MoSi2(110) [I4/mmm] on a BAs(111)B [F-43m] substrate | ML-r2SCAN+rVV10 (remark: this method failed a lab check) | work of separation W_sep: 2.23 J/m²
amorphous In48Sn35W11Mg6 oxide | ML-r2SCAN+rVV10 (remark: a learned potential made the glass) | mass per unit volume: 6.68 g/cm^3